Values estimated by a neural network for real and hypothetical materials (not calculations)

We ran ML-r2SCAN with HSE06 band edges on Zr on Na's site in Na2ZrSi2O7 [P-1] (remark: further charges may be stable) and found that its (1+/0) CTL above the VBM is 5.39 eV. We ran ML-hybrid DFT (HSE06) on the H_i defect in Zr3TiZn8O16 [P321] (remark: further charges may be stable) and found that its (1+/0) CTL above the VBM is 3.76 eV. When O vacancy in Hf3PdO8 [R-3m] is calculated with ML-r2SCAN+rVV10 with HSE06 band edges (remark: further charges may be stable), the (1+/0) CTL above the VBM is 1.72 eV. When the Br_Se defect in magnesium selenide (MgSe) [P3_221] is calculated with ML-r2SCAN+rVV10 with HSE06 band edges (remark: further charges may be stable), the (1+/0) CTL above the VBM is 3.17 eV. We ran ML-hybrid DFT (HSE06) on Co on Sc's site in AgScSe2 [P-3m1] (remark: further charges may be stable) and found that its (1+/0) CTL above the VBM is 0.01 eV. We ran ML-DD-RSH-CAM on interstitial Na in NaZnPO4 [P21/c] (remark: further charges may be stable) and found that its (1+/0) CTL above the VBM is 7.81 eV. We ran ML-r2SCAN with HSE06 band edges on the As_i defect in CaAgAs [P4/nmm] (remark: further charges may be stable) and found that its (1+/0) CTL above the VBM is 0.09 eV. When the F_O defect in strontium stannate (SrSnO3) [Pnma] is calculated with ML-hybrid DFT (HSE06) (remark: further charges may be stable), the (1+/0) CTL above the VBM is 3.57 eV. We ran ML-hybrid DFT (HSE06) on the P_Ga defect in gallium nitride (GaN) [P6_3mc] (remark: further charges may be stable) and found that its (1+/0) CTL above the VBM is 2.77 eV. When the Sn_In defect in CdIn2GeAs4 [I-42m] is calculated with ML-hybrid DFT (HSE06) (remark: further charges may be stable), the (1+/0) CTL above the VBM is 0.46 eV. When the Cl_Se defect in BaB2Se4 [Cccm] is calculated with ML-hybrid DFT (HSE06) (remark: further charges may be stable), the (1+/0) CTL above the VBM is 2.10 eV. We ran ML-hybrid DFT (HSE06) on the V_Sb defect in BaSr2(SbO4)2 [C2] (remark: further charges may be stable) and found that its (1+/0) CTL above the VBM is 1.73 eV. We ran ML-DD-RSH-CAM on the V_O defect in Sc4Fe2O9 [P-3c1] (remark: further charges may be stable) and found that its (1+/0) CTL above the VBM is 4.05 eV. We ran ML-r2SCAN with HSE06 band edges on the F_Se defect in LaCuSe2 [P2_1/c] (remark: further charges may be stable) and found that its (1+/0) CTL above the VBM is 1.69 eV. We ran ML-hybrid DFT (HSE06) on Se vacancy in FeSn4Se3 [Fdd2] (remark: further charges may be stable) and found that its (1+/0) CTL above the VBM is 0.41 eV. When interstitial Li in RhF3 [R-3c] is calculated with ML-r2SCAN with HSE06 band edges (remark: further charges may be stable), the (1+/0) CTL above the VBM is 2.46 eV.